Surrogate-model predictions

Formula & Symmetry & Case & Theory & Result \\
\hline
Hf0.5Zr0.5O2 in hafnia's polar orthorhombic form, with Hf and Zr in alternate (001) planes & - & Na_Hf-Sc_Zr complex & ML-HSE06 & binding energy (positive if they attract) (Na_Hf(-3) + Sc_Zr(-1) → Na_Hf–Sc_Zr(-4)) -0.4 eV \\
ceria (CeO2) & Fm-3m & complex of one Ba atom in place of a host Ce atom and a single Te atom replacing O at nearest-neighbour separation & surrogate HSE06 & fixed-charge binding energy (q = -2) 0.64 eV \\
4H-SiC & P63mc & B_C substitution next to O in place of one Si atom & ML-HSE06 & neutral complex dissociation energy 2.89 eV \\
wurtzite GaN & - & Cu_Ga-Ni_i pair & estimated HSE06 & binding energy when E_F lies at the conduction band's bottom 0.74 eV \\
corundum (Al2O3) & - & Sn atom occupying an Al site paired with an extra, interstitial H atom & ML-predicted HSE06 & complex binding energy, Sn_Al(0) + H_i(-1) → Sn_Al–H_i(-1) 1.2 eV \\
SiGe, ordered as zinc blende (the real alloy is random) & - & Be occupying one Si site as a nearest neighbour of the Li interstitial & ML-estimated HSE06 & binding energy (attraction positive) for Be_Si(-2) + Li_i(+1) → Be_Si–Li_i(-1) 0.83 eV \\
germanium & - & Li at an interstitial site directly beside substitutional Te on the Ge site & ML-predicted HSE06 & pair binding energy for a Fermi level at the valence band's top -0.56 eV \\
quartz (SiO2) & P3221 & Al on Si's site next to Ca on Si's site & ML-estimated HSE06 & binding energy (attraction positive) for Al_Si(0) + Ca_Si(0) → Al_Si–Ca_Si(0) 1.92 eV \\
InGaZnO4 & P2/m & Ca on In's site next to Mg on Ga's site, an ordered alloy & ML-estimated HSE06 & reaction energy gain for Ca_In(-1) + Mg_Ga(-1) → Ca_In–Mg_Ga(-2) -0.39 eV \\
β-Si3N4 & P63/m & Zn on Si's site next to Zr on Si's site & ML-estimated HSE06 & binding energy (positive if they attract) (Fermi level at the valence band's top) 0.41 eV \\
rhombohedral LaAlO3 & R-3c & Zn on Al's site next to a vacancy of La & ML-HSE06 & Fermi-level-dependent binding energy at mid-gap -0.49 eV \\
wurtzite AlN & - & 1NN complex of C on the Al sublattice with an empty N lattice site & ML-HSE06 & defect-pair binding energy for C_Al(-1) + v_N(-1) → C_Al–v_N(-2) 3.45 eV \\